Machine-learning estimates, not calculations

a film of Pm-3m Ba3SnO(100) on Fm-3m TiN(100) was studied in estimated r2SCAN+rVV10, where its work of separation equals 1 J/m².
a film of R3m InSe(0001) on P63mc CdS(10-10) was studied in estimated r2SCAN+rVV10, where its work of separation equals 0.32 J/m².
a film of Fd-3m MgRh2O4(110) on P-62m SrAs(10-10) was studied in estimated r2SCAN+rVV10, where its work of separation equals 3.44 J/m².
a film of P-3m1 Sc2C(0001) on Pm-3m TmAu(110) was studied in estimated r2SCAN+rVV10, where its work of separation equals 2.37 J/m².